Surrogate-model predictions

ZrHfO₄ [Pc], missing Zr atom adjacent to a Ge-for-Zr substitution (v_Zr–Ge_Zr), alloy in an ordered configuration by surrogate HSE06 => pair binding energy (positive means attraction) for (Ge_Zr-v_Zr)²⁻ formed from Ge_Zr⁰ + v_Zr²⁻ 0.71 eV
HfO₂ [Pca2₁], Li interstitial adjacent to a missing O atom (Liᵢ–v_O) by estimated HSE06 => pair binding energy (positive means attraction) for (v_O-Liᵢ)³⁻ formed from v_O²⁻ + Liᵢ⁻ 1.13 eV